Machine-learning estimates, not calculations

[surrogate DFT-HSE06] baddeleyite-type hafnia, manganese–vacancy defect pair (MnHf–VO) (remark: shallow levels aren't counted): transition level above valence band (-1/-2) = 4.65 eV